Machine-learning estimates, not calculations

surrogate HSE06 gives a complex of Ag in place of one B atom and As on the B site in bulk hexagonal BN a binding energy (Fermi level at the valence band's top) of 0.15 eV.
ML-estimated HSE06 gives Cd on Hf's site next to interstitial Cu in m-HfO2 (remark: shallow levels aren't counted) a location of ε(-1/-3) above the valence band edge of 5.25 eV.
estimated r2SCAN predicts that interstitially diffusing Ti in charge state +1 in ZrO2 (monoclinic) has a rate-limiting migration barrier of 2.75 eV.
estimated HSE06 predicts that Fe at an interstitial site with Cu at an interstitial site as its nearest neighbour in diamond has a binding energy (positive if they attract) (Fermi level at the valence band's top) of -0.92 eV.
ML-predicted HSE06 predicts that one Ga atom in place of a host Hf atom paired with the Sb_Zr substitutional defect at nearest-neighbour distance in HfZrO4 (Pc) (an ordered alloy) has a pair binding energy at total charge -4 of -0.01 eV.
ML-estimated HSE06 predicts that the 1NN complex of the O_As substitutional defect with Se at a site normally held by As in zinc-blende GaAs has a E_B (neutral) of 1.16 eV.
estimated HSE06 gives one Ge atom in place of a host Si atom with one Zn atom in place of a host C atom as its nearest neighbour in 4H-SiC a complex binding energy, Ge_Si(0) + Zn_C(-1) → Ge_Si–Zn_C(-1) of 0.12 eV.
estimated HSE06 gives a complex of a single O interstitial and the In vacancy at nearest-neighbour separation in bixbyite In2O3 a pair binding energy at total charge +2 of 1.84 eV.